CuRh2O3Br (#166) was studied in ML-r2SCAN+rVV10, where its G equals 38.6 GPa. intermetallic Zr6PdGa2 (#193) was studied in ML-DFT (r2SCAN), where its unscreened plasma frequency equals 3.20 eV. Within ML-DFT (r2SCAN), intermetallic Sc4Ag2InAl (#166) is found to have a bulk modulus B0 of 82 GPa. Within ML-DFT (r2SCAN), BSiOxNy glass (B:Si = 65:35, O:N = 67:33) (remark: a learned potential made the glass) is found to have a static dielectric constant ε0 of 4.29. Within ML-HSE06 + SOC, the GaAs0.75P0.25–In0.125Al0.875As0.375P0.625 heterointerface, pseudomorphic on GaAs(001) (remark: this method failed a lab check) is found to have a conduction band lineup (second layer measured from the first layer) of -0.20 eV. intermetallic MgRhAl3 (#62) was studied in ML-DFT (r2SCAN), where its direction-averaged coefficient of linear thermal expansion (CLTE) at 300 K equals 11.8 ×10⁻⁶ K⁻¹. SrAg2GeTe4 (#82) was studied in ML-r2SCAN+rVV10, where its average electron effective mass equals 0.36 mₑ. the Si(110)/Sc5Pb3 interface, with Er segregated at the interface was studied in ML-DFT (r2SCAN), where its interface energy equals -0.29 J/m2. amorphous Dy1O1.29N0.14 on GaAs was studied in ML-r2SCAN with hybrid band edges (remark: a learned potential made the glass; this method failed a lab check; 4f levels left out), where its conduction band lineup (insulator measured from the semiconductor) equals 1.59 eV. a tetragonal AuI(001)/hexagonal InN(10-10) junction was studied in ML-r2SCAN+rVV10 (remark: this method failed a lab check), where its work of separation per unit area equals 0.39 J/m2. Within ML-r2SCAN+rVV10, AlBaSiMgOxNy glass (Al:Ba:Si:Mg = 39:23:19:19, O:N = 84:16) (remark: a learned potential made the glass) is found to have a per-atom formation energy of -2.83 eV per atom. the calcium zinc nitride Ca2ZnN2 (#139) was studied in ML-GW (G0W0 from r2SCAN), where its predicted band gap equals 1.91 eV. Within ML-DFT (r2SCAN), Si14CuAl (#187) is found to have a bulk modulus B0 of 95 GPa. Within ML-DFT (r2SCAN), intermetallic Ag5Ga (#8) is found to have an unscreened plasma frequency of 7.28 eV. RbKBr2 (R-3m) was studied in ML-r2SCAN+rVV10, where its average electron effective mass equals 0.38 mₑ. CoMoO3(TeO3)·H2O (P-1) was studied in ML-r2SCAN+U (remark: without LO-TO splitting), where its top zone-centre optical mode equals 3467 1/cm.